zirconium monoboride (ZrB) (space group Cmcm); ML-r2SCAN; density of states at the Fermi level 0.490 per eV per atom